Within ML-r2SCAN+rVV10, AgAuAl2Te4 (I-4) is found to have a conduction-band effective mass of 0.109 m_0. Within ML-r2SCAN+rVV10, SrSc2NbN (P4/mmm) is found to have an estimated bandgap of 0.00 eV.